Predictions of a model fitted to DFT for known or invented materials (not first-principles results).

[ML-r2SCAN] P2Pb5C2O14 in P4_1, No. 76, (100) surface plane: specific surface energy = 0.45 J/m²
[ML-HSE06] RbLuSeO3Br2 in P2_1/c, No. 14: estimated E_gap = 5.57 eV
[ML-r²SCAN+rVV10] amorphous Si52Zr35Al13 oxide (remark: a learned potential made the glass): E-modulus = 85 GPa
[ML-r²SCAN+rVV10] Ge14H8Na2N6O in Immm, No. 71, V_Ge[0] center, Ge-rich conditions: formation energy = 0.91 eV